Machine-learning estimates, not calculations

beta-Si3N4, nearest-neighbour configuration of the Ba_Si substitutional defect and the Ti-on-Si substitution; estimated HSE06; Fermi-level-dependent binding energy at the conduction band's bottom -1.07 eV
cubic InP [F-43m], interstitial Cr directly beside an extra F atom between lattice sites; ML-predicted HSE06; binding energy when E_F lies at mid-gap 0.73 eV
zinc-blende GaP, complex of substitutional I on the P sublattice and substitutional Ta on the Ga sublattice; ML-predicted HSE06 (remark: shallow levels aren't counted); E(+2/+1) − E_VBM 1.47 eV
diamond-cubic Ge [Fd-3m], Zn-on-Ge substitution immediately neighbouring a vacancy left by a missing Ge atom; ML-estimated HSE06; energy lowering upon pairing, Zn_Ge(-2) + v_Ge(0) + 2 h⁺ → Zn_Ge–v_Ge(0) 1.34 eV
WSe2 [P63/mmc], vanadium migration by the interstitial mechanism, bulk 2H, charge +2; ML-estimated HSE06; migration barrier 1.43 eV
4H-SiC [P63mc], one Sn atom in place of a host C atom paired with Te on the C sublattice at nearest-neighbour distance; ML-HSE06; pair binding energy at total charge 0 -0.09 eV
GeO2 [P42/mnm], 0 state of S on O moving with a neighbouring V_O, rutile; estimated r2SCAN; hopping barrier for long-range diffusion 3.63 eV
monoclinic ZrO2, one In atom in place of a host Zr atom next to one Ge atom in place of a host Zr atom; surrogate HSE06; binding energy (positive if they attract) (Ge_Zr(0) + In_Zr(0) → Ge_Zr–In_Zr(0)) 0.47 eV